ML-HSE gives a V$_{\mathrm{F}}$ center in rhombohedral lithium hexafluoroniobate (LiNbF$_{6}$) (R$\bar{3}$) (remark: further charges may be stable) a charge-state transition level (0/-1) referenced to the VBM of 7.5 eV.
ML-r2SCAN+rVV10 with HSE06 band edges predicts that the trigonal PtS$_{2}$ (0001)/trigonal HfS$_{2}$ (0001) interface has a valence band offset of PtS$_{2}$ with respect to HfS$_{2}$ of 0.9 eV.
ML-r2SCAN with HSE06's shift predicts that amorphous Si64Sr24Pt12 oxide (remark: a learned potential made the glass; this method failed a lab check) has an estimated E$_{g}$ (Tauc) of 4.9 eV.
ML-r²SCAN predicts that orthorhombic C$_{8}$H$_{6}$O$_{5}$Zn (Pca2$_{1}$) has a m$_{h}$* of 7 m_e.
ML-r²SCAN gives a (10$\bar{1}$7)-oriented surface of rhombohedral Ga$_{2}$ZnAuSc$_{4}$ (R$\bar{3}$m) a surface energy γ of 1.4 J/m².
ML-HSE gives monoclinic V$_{2}$Cu$_{3}$O$_{6}$ (C2/m) an estimated VBM–CBM gap of 1.4 eV.
ML-r2SCAN+D3 gives trigonal Na$_{2}$Ba$_{2}$Si$_{3}$Te$_{3}$P$_{2}$ (P3m1) a B$_{0}$ of 32 GPa.
ML-r²SCAN predicts that a MoSb electrode on amorphous Al$_{2}$O$_{3}$ (remark: a learned potential made the glass) has an ideal work of separation with unrelaxed surfaces of 0.3 J/m².
ML-r2SCAN with HSE06's shift predicts that amorphous 51Nb$_{2}$O$_{5}$·49In$_{2}$O$_{3}$ (remark: a learned potential made the glass; this method failed a lab check) has an estimated E$_{g}$ (Tauc) of 4.0 eV.
ML-r²SCAN gives orthorhombic Ir$_{3}$Sc$_{3}$Si$_{2}$ (Aea2) an estimated VBM–CBM gap of 0.0 eV.
an ML model of a dielectric-dependent hybrid+SOC predicts that PbHf$_{0.75}$Sn$_{0.25}$O$_{3}$/NaTaO$_{3}$ on a (001) NdGaO$_{3}$ substrate (remark: this method failed a lab check) has a conduction band offset of NaTaO$_{3}$ with respect to PbHf$_{0.75}$Sn$_{0.25}$O$_{3}$ of 0.2 eV.
ML-HSE predicts that monoclinic potassium periodate (KIO$_{4}$) (Pc) has a high-frequency dielectric constant ε$_{∞}$ of 2.5.